Estimates for ideal, clean interfaces

surrogate r²SCAN+rVV10 run on Cmcm KCuO2(010) on Fm-3m Rb2O(111) finished: separation work = 0.6 J m⁻²
surrogate r²SCAN+rVV10 run on cubic PtAl(100)/delafossite PtCoO2(0001) junction finished: separation work = 4.78 J m⁻²
surrogate r²SCAN+rVV10 run on hexagonal Pt2B(0001)/cubic HfO2(111) junction (remark: this method failed a lab check: work of separation) finished: separation work = 1.19 J m⁻²
surrogate r²SCAN+rVV10 run on cubic ScSb(100)/monoclinic Li3TaO4(001) junction (remark: this method failed a lab check: work of separation) finished: separation work = 1.09 J m⁻²
surrogate r²SCAN+rVV10 run on hexagonal Zr(0001)/cubic CoSi(111) junction finished: separation work = 4.66 J m⁻²
surrogate r²SCAN+rVV10 run on Na(110)/MgGa2O4(001) (remark: this method failed a lab check: a work of adhesion's change between two substrates) finished: ideal work of separation (W_sep) = 0.61 J m⁻²
surrogate r²SCAN+rVV10 run on hexagonal Ru7B3(10-10)/orthorhombic NiSi(001) junction finished: separation work = 4.19 J m⁻²
surrogate r²SCAN+rVV10 run on Im-3m Nb(111) on P4/nmm BiOBr(001) (remark: this method failed a lab check: work of separation) finished: separation work = 0.93 J m⁻²
surrogate r²SCAN+rVV10 run on monoclinic Co2Al9(101)/hexagonal K3Sb(0001) junction (remark: this method failed a lab check: work of separation) finished: separation work = 1.07 J m⁻²
surrogate r²SCAN+rVV10 run on I41/amd Mo2N(001) on Pm-3m Fe4N(100) finished: separation work = 4.2 J m⁻²
surrogate r²SCAN+rVV10 run on B1 HoAs(100)/tetragonal CuInS2(110) junction (remark: this method failed a lab check: work of separation) finished: separation work = 0.87 J m⁻²
surrogate r²SCAN+rVV10 run on rutile-type IrO2(110)/hexagonal close-packed Lu(0001) junction finished: separation work = 6.09 J m⁻²
surrogate r²SCAN+rVV10 run on Fm-3m Pd(100) on I4/mmm Sr2TiO4(001) (remark: this method failed a lab check: work of separation) finished: separation work = 1.27 J m⁻²
surrogate r²SCAN+rVV10 run on body-centered cubic Ta(100)/trigonal CaZn2As2(10-11) junction (remark: this method failed a lab check: work of separation) finished: separation work = 2.1 J m⁻²
surrogate r²SCAN+rVV10 run on tetragonal Zr3GeO8(001)/rhombohedral BaNiF6(10-10) junction finished: separation work = 0.59 J m⁻²
surrogate r²SCAN+rVV10 run on body-centered cubic K(111)/rhombohedral RbLaS2(0001) junction (remark: this method failed a lab check: work of separation) finished: separation work = 0.43 J m⁻²
surrogate r²SCAN+rVV10 run on hexagonal Mg(10-10)/α-V3S(110) junction finished: separation work = 1.88 J m⁻²
surrogate r²SCAN+rVV10 run on tetragonal Ta2Se(001)/monoclinic ScTaO4(110) junction (remark: this method failed a lab check: work of separation) finished: separation work = 0.34 J m⁻²
surrogate r²SCAN+rVV10 run on tetragonal Nb3B2(100)/orthorhombic ZrPtGe(001) junction finished: separation work = 3.89 J m⁻²
surrogate r²SCAN+rVV10 run on Cmcm NiB(111) on R-3m TlBiS2(10-14) (remark: this method failed a lab check: work of separation) finished: separation work = 1.01 J m⁻²
surrogate r²SCAN+rVV10 run on hexagonal Tm(10-11)/orthorhombic RuB2(110) junction finished: separation work = 4.2 J m⁻²
surrogate r²SCAN+rVV10 run on cubic TaC(100)/half-Heusler ZrCoBi(100) junction (remark: this method failed a lab check: work of separation) finished: separation work = 2.2 J m⁻²
surrogate r²SCAN+rVV10 run on pyrite-type PdAs2(100)/cubic HoTe(100) junction finished: separation work = 1.56 J m⁻²
surrogate r²SCAN+rVV10 run on Cmc21 Bi2SiO5(100) on Cm ScAl3N4(010) [wurtzite (11-20)] finished: separation work = 3.05 J m⁻²
surrogate r²SCAN+rVV10 run on Im-3m Ta(110) on Fd-3m ZnAl2O4(110) (remark: this method failed a lab check: work of separation) finished: separation work = 2.3 J m⁻²
surrogate r²SCAN+rVV10 run on cubic Ir(110)/triclinic HfZrO4(001) [baddeleyite (001)] junction (remark: this method failed a lab check: work of separation) finished: separation work = 2.01 J m⁻²
surrogate r²SCAN+rVV10 run on cubic HoTl(100)/cubic GaSb(100) junction (remark: this method failed a lab check: work of separation) finished: separation work = 2.32 J m⁻²
surrogate r²SCAN+rVV10 run on P63/mmc Al5C3N(0001) on R-3m KLaO2(0001) finished: separation work = 0.28 J m⁻²
surrogate r²SCAN+rVV10 run on C11b TaNi2(110)/cubic CaTe(100) junction (remark: this method failed a lab check: work of separation) finished: separation work = 1.22 J m⁻²
surrogate r²SCAN+rVV10 run on monoclinic TiS3(001)/rhombohedral MgCN2(01-12) junction finished: separation work = 0.4 J m⁻²
surrogate r²SCAN+rVV10 run on C2/m CuAl(11-2) on P63/mmc SrCuAs(10-10) (remark: this method failed a lab check: work of separation) finished: separation work = 1.65 J m⁻²
surrogate r²SCAN+rVV10 run on cubic CoAl(110)/cubic MgAl2O4(110) junction (remark: this method failed a lab check: work of separation) finished: separation work = 1.37 J m⁻²